Neural-network predictions for materials that may not exist (not calculations)

Task: estimate the ML-DFT (r2SCAN) result for Ga2 Pd1 Sc3 Sr3 (Immm, #71).
Answer: free-carrier plasma frequency 1.83 eV

Task: estimate the ML-r2SCAN+rVV10 result for Al1 As1 La4 Te2 (P2/m, #10).
Answer: free-carrier plasma frequency 1.93 eV

Q: What does ML-DFT (r2SCAN) give for Zr3Mn6As2RhPb (P3m1)?
A: The free-carrier plasma frequency is 1.53 eV.

Q: What does ML-DFT (r2SCAN) give for Au6 Ga2 Mn1 (C2/m, #12)?
A: The free-carrier plasma frequency is 5.52 eV.

Task: estimate the ML-DFT (r2SCAN) result for HfTbGe2 (P4/nmm).
Answer: free-carrier plasma frequency 3.80 eV

Task: estimate the ML-DFT (r2SCAN) result for Sr2Ni9Pt (Cmmm).
Answer: free-carrier plasma frequency 3.52 eV

Task: estimate the ML-DFT (r2SCAN) result for La5Sc3Rh3Se3S2 (C2).
Answer: free-carrier plasma frequency 1.88 eV

Task: estimate the ML-r2SCAN+rVV10 result for SrCa2Al3Bi3 (Pmm2).
Answer: free-carrier plasma frequency 2.22 eV

Q: What does ML-DFT (r2SCAN) give for Au14 Cr1 In1 (Amm2, #38)?
A: The free-carrier plasma frequency is 5.53 eV.

Q: What does ML-DFT (r2SCAN) give for Au6 In1 Pt1 (Amm2, #38)?
A: The free-carrier plasma frequency is 6.72 eV.

Task: estimate the ML-DFT (r2SCAN) result for Be1 Os3 Ti4 (Im-3m, #229).
Answer: free-carrier plasma frequency 3.90 eV

Q: What does ML-r2SCAN+U give for O12 Rb1 W4 (Im-3m, #229)?
A: The free-carrier plasma frequency is 3.40 eV.

Task: estimate the ML-DFT (r2SCAN) result for Al2 B2 Y3 (Immm, #71).
Answer: free-carrier plasma frequency 3.12 eV

Q: What does ML-DFT (r2SCAN) give for Au18 Ga3 Sc1 Ti8 Zn6 (P4mm, #99)?
A: The free-carrier plasma frequency is 3.72 eV.

Q: What does ML-DFT (r2SCAN) give for N6 W1 Zr5 (C2/m, #12)?
A: The free-carrier plasma frequency is 6.40 eV.

Q: What does ML-DFT (r2SCAN) give for SrPt2GeSi (I4mm)?
A: The free-carrier plasma frequency is 5.24 eV.

Task: estimate the ML-DFT (r2SCAN) result for Ni4Pt4Au3 (Pbcn).
Answer: free-carrier plasma frequency 4.55 eV

Q: What does ML-DFT (r2SCAN) give for Ca3 Cu1 Rh1 Sn1 Y3 (P-6m2, #187)?
A: The free-carrier plasma frequency is 2.24 eV.

Task: estimate the ML-DFT (r2SCAN) result for Nb2Tc3Rh (P63/mmc).
Answer: free-carrier plasma frequency 3.54 eV

Task: estimate the ML-DFT (r2SCAN) result for Ce3 Co2 Ni4 (C2/m, #12).
Answer: free-carrier plasma frequency 1.72 eV

Q: What does ML-DFT (r2SCAN) give for Ca1 Ga2 Ir2 (P4/nmm, #129)?
A: The free-carrier plasma frequency is 3.77 eV.

Q: What does ML-DFT (r2SCAN) give for Cu1 Mg1 O4 (P4/mmm, #123)?
A: The free-carrier plasma frequency is 2.74 eV.

Q: What does ML-DFT (r2SCAN) give for Cu4 Mg1 Pd7 (P-1, #2)?
A: The free-carrier plasma frequency is 4.33 eV.

Task: estimate the ML-DFT (r2SCAN) result for Cu4ScSe4 (I-42m).
Answer: free-carrier plasma frequency 2.23 eV